Machine-learning estimates, not calculations

surrogate r2SCAN+rVV10 predicts that Pm-3m CuAu3(100) on R-3m RbPrSe2(10-11) (remark: this method failed a lab check: work of separation) has a work of separation of 0.8 J/m².
surrogate r2SCAN+rVV10 predicts that FeNi3 (110) on NbIr (101) has a work of separation of 4.9 J/m².
surrogate r2SCAN+rVV10 gives ErAs (100) on SrNbO3 (010) a work of separation of 2.2 J/m².
surrogate r2SCAN+rVV10 predicts that Cu (100) on CoAl (110) has a work of separation of 3.5 J/m².
surrogate r2SCAN+rVV10 predicts that FeAs2 (010) on TiO2 (112) (I4_1/amd) has a work of separation of 1.2 J/m².
surrogate r2SCAN+rVV10 gives Fm-3m Cu(100) on F-43m ZnSe(111)A (remark: this method failed a lab check: work of separation) a work of separation of 1.2 J/m².
surrogate r2SCAN+rVV10 gives Ti3Al (0001) on tetragonal MoO2 (101) a work of separation of 4.4 J/m².
surrogate r2SCAN+rVV10 predicts that AlB2-type YSi2 (10-11) on TmOI (001) (remark: this method failed a lab check: work of separation) has a work of separation of 0.3 J/m².
surrogate r2SCAN+rVV10 predicts that TaB2 (0001) on Ti2N (110) has a work of separation of 5.4 J/m².
surrogate r2SCAN+rVV10 predicts that ZrGe (001) on Pr2O2Se (0001) (remark: this method failed a lab check: work of separation) has a work of separation of 1.6 J/m².
surrogate r2SCAN+rVV10 predicts that Cu (100) on YPt2 (100) has a work of separation of 2.9 J/m².
surrogate r2SCAN+rVV10 gives LiPd (10-11) on Bi2Se3 (0001) (remark: this method failed a lab check: work of separation) a work of separation of 1.3 J/m².
surrogate r2SCAN+rVV10 gives the interface between Nb (110) and AlN (11−20) (wurtzite type) (remark: this method failed its lab check) a work of separation of 2.6 J/m².
surrogate r2SCAN+rVV10 gives Rh (110) on TmIn3 (110) a work of separation of 3.8 J/m².
surrogate r2SCAN+rVV10 gives P21/c Co2Al9(001) on I4/mmm TiAl3(001) a work of separation of 4.1 J/m².
surrogate r2SCAN+rVV10 gives MgPd (111) on SrTl (110) a work of separation of 2.1 J/m².
surrogate r2SCAN+rVV10 gives I-42d CuAlS2(101) on P63mc BeO(10-10) a work of separation of 0.5 J/m².
surrogate r2SCAN+rVV10 predicts that Nb2Se (100) on HgCdTe2 (100) [zincblende (110)] (remark: this method failed a lab check: work of separation) has a work of separation of 1.1 J/m².
surrogate r2SCAN+rVV10 predicts that RbCl (100) on K2PtCl6 (100) has a work of separation of 0.2 J/m².
surrogate r2SCAN+rVV10 gives MnBi (10-10) on AgGaSe2 (101) (remark: this method failed a lab check: work of separation) a work of separation of 0.7 J/m².
surrogate r2SCAN+rVV10 gives Mg2V2O7 (001) on PrNbO4 (22-1) a work of separation of 1.4 J/m².
surrogate r2SCAN+rVV10 gives Dy (0001) on KTbS2 (10-14) (remark: this method failed a lab check: work of separation) a work of separation of 1.4 J/m².
surrogate r2SCAN+rVV10 predicts that SrRuO3 (010) on RhTe (10-10) has a work of separation of 0.8 J/m².
surrogate r2SCAN+rVV10 predicts that Hf (10-11) on Hf5Ge3 (10-10) has a work of separation of 3.9 J/m².